Formula; Functional; Remark; Schottky barrier height for electrons [eV]
Be2Fe on Si(110), with segregated Ga; ML-r²SCAN with HSE06 band edges; this method failed a lab check; 0.45